Estimates from a network trained on simulations for materials that may not exist.

K₇Li₄Ir₈RuO₂₀ [#12], (201̄) facet by ML-r²SCAN → surface energy γ 0.75 J m⁻²
SrCoVO₆ [#149], (0001) facet by ML-r2SCAN+U → surface energy γ 0.75 J m⁻²